Approximate values from a learned model for materials that may not exist:

compound  space group  method  ΔH_f [eV atom⁻¹]
Ca2Pt4InGe3  P-4m2  ML-r²SCAN  -0.81
AcLaMg10  Pmmm  ML-r²SCAN  -0.08